These calculated values have been blurred a little, so none is exact

## WSe2, interstitial Li atoms in charge state +1, bulk 2H
approximate r2SCAN results
migration barrier (within the (0 0 1) plane): 0.2 eV

## HfZrO4 (Pc), F on O's site next to a vacancy of Zr, an ordered alloy
approximate HSE06 results
remark: the host may rearrange around F_O–v_Zr(0); F_O–v_Zr can rearrange into a lower defect
0/-1 transition level relative to the CBM (downward): 3.62 eV

## 4H-SiC (P63mc), F interstitial beside B substituting for C
approximate HSE06 results
0/-2 thermodynamic level (from VBM): 2.48 eV

## monoclinic HfO2, Al on Hf's site next to Y on Hf's site
approximate HSE06 results
remark: the host may rearrange around Al_Hf–Y_Hf(0); the host may rearrange around Al_Hf(+1)
energy lowering upon pairing, Al_Hf(+1) + Y_Hf(-1) → Al_Hf–Y_Hf(0): 1.79 eV

## monoclinic Ga2O3, Li at a site normally held by Ga next to Zn occupying one Ga site
approximate HSE06 results
complex binding energy for total charge -1: 0.9 eV

## Si (Fd-3m), interstitial Ga diffusion, diamond-cubic, charge +1
approximate HSE06 results
migration barrier (in all three dimensions): 1.73 eV

## wurtzite GaN, nearest-neighbour configuration of B on the Ga sublattice and a single N interstitial
approximate HSE06 results
binding energy evaluated at mid-gap: 1.42 eV

## m-ZrO2, aluminum at a zirconium site next to hafnium at a zirconium site
approximate HSE06 results
thermodynamic charge transition level (0/-1) from the valence band: 1.27 eV

## zinc-blende SiGe (F-43m), Sn_Ge-F_i complex, an ordered alloy
approximate HSE06 results
remark: Sn_Ge(0) can rearrange into a lower defect; F_i can rearrange into a lower defect
defect-pair binding energy for Sn_Ge(0) + F_i(-1) → Sn_Ge–F_i(-1): 0.09 eV

## ZnTe (F-43m), complex of the H interstitial and a vacancy on the Te sublattice at nearest-neighbour separation
approximate HSE06 results
remark: v_Te–H_i can rearrange into a lower defect; v_Te can rearrange into a lower defect
binding energy (positive if they attract) (v_Te(0) + H_i(+1) → v_Te–H_i(+1)): 1.71 eV

## cubic BAs (F-43m), nearest-neighbor pair of a vacancy on the boron site and silicon at an arsenic site
approximate HSE06 results
binding energy (positive if they attract) (Fermi level at the valence band's top): 0.78 eV

## α-Al2O3, one O atom in an interstitial position and substitutional Cl on the O site side by side
approximate HSE06 results
remark: Cl_O–O_i(+5) can rearrange into a lower defect; Cl_O–O_i(+5) has rearranged away from the named sites; Cl_O–O_i(+5) may not be converged
+5/+2 thermodynamic level (from VBM): 0.03 eV

## CuAu-type InGaAs2, Sn on In's site next to a vacancy of As, an ordered alloy
approximate HSE06 results
binding energy associated with Sn_In(+1) + v_As(+1) → Sn_In–v_As(+2): 0.33 eV

## bixbyite In2O3, complex of substitutional Mg on the In sublattice and Sn substituting for In
approximate HSE06 results
binding energy with the Fermi level at the conduction band's bottom: 0.55 eV

## zinc-blende CdTe (F-43m), single Ga atom replacing Cd in the first coordination shell of substitutional Ag on the Cd site
approximate HSE06 results
fixed-charge binding energy (q = 0): -0.41 eV

## fluorite CaF2, vacancy on the Ca sublattice next to O on the F sublattice
approximate HSE06 results
remark: O_F–v_Ca(+1) can rearrange into a lower defect; the host may rearrange around O_F–v_Ca(+1); the host may rearrange around O_F–v_Ca(-1); O_F–v_Ca can rearrange into a lower defect
thermodynamic +1/-1 level above the valence band: 2.01 eV

## zinc-blende InP, Si on In's site next to a vacancy of In
approximate HSE06 results
remark: Si_In–v_In can rearrange into a lower defect
-1/-2 thermodynamic level (from VBM): 0.08 eV

## α-quartz SiO2, complex of a hafnium atom occupying a silicon site and nitrogen at an oxygen site
approximate HSE06 results
reaction energy gain for Hf_Si(0) + N_O(-1) → Hf_Si–N_O(-1): -0.41 eV

## sphalerite (ZnS), vacancy of Zn next to a vacancy of Zn
approximate HSE06 results
remark: v_Zn–v_Zn can rearrange into a lower defect
reaction energy gain for v_Zn(-2) + v_Zn(-1) → v_Zn–v_Zn(-3): -0.48 eV

## C (Fd-3m), nearest-neighbour pair of the C monovacancy and Mg substituting for C
approximate HSE06 results
remark: Mg_C–v_C(-4) may not be converged
equilibrium binding energy at the conduction band's bottom: 6.44 eV

## BN (F-43m), C on B's site next to C on N's site
approximate HSE06 results
binding energy for E_F pinned at the conduction band's bottom: 0.93 eV

## TaC, Co_Ta with a neighbouring V_Ta, rock-salt
approximate r2SCAN results
remark: The search reached its limit of time before it had tried every likely hop, so a lower path is likelier than usual; The lowest form has the vacancy as far from the guest as the definition allows, so they may repel, and be kept together only by the definition
activation energy for migration (in all three dimensions): 3.76 eV

## ZrSiO4 (I41/amd), complex of a single La atom replacing Zr and one P atom in place of a host Si atom at nearest-neighbour separation
approximate HSE06 results
binding energy with pair and constituents neutral: 5.45 eV

## zinc-blende GaAs (F-43m), complex of substitutional tin on the gallium sublattice and the arsenic vacancy
approximate HSE06 results
remark: Sn_Ga–v_As(-1) can rearrange into a lower defect; Sn_Ga–v_As can rearrange into a lower defect; v_As can rearrange into a lower defect
binding energy of the complex formed via Sn_Ga(+1) + v_As(-1) + e⁻ → Sn_Ga–v_As(-1): 1.45 eV

## TiO2, Be interstitial carrying total charge +2, rutile
approximate r2SCAN results
activation energy for migration (along [0 0 1]): 0.88 eV